A fitted model's guesses for materials that may not exist:

tetragonal Ba3Mo2O7 in I4/mmm, no. 139, (101) face by ML-r2SCAN+rVV10 → surface energy γ 1.3 J/m^2
trigonal Zr3Na4N in P-3, no. 147, (0001) face by ML-r²SCAN → surface energy γ 0.2 J/m^2
MgNaHgSn in P21/m, (100) surface by ML-r2SCAN+rVV10 → surface energy γ 0.5 J/m^2
hexagonal V2Ge2N in P6_3/mmc, no. 194, (0001) face by ML-r2SCAN+rVV10 → surface energy γ 1.2 J/m^2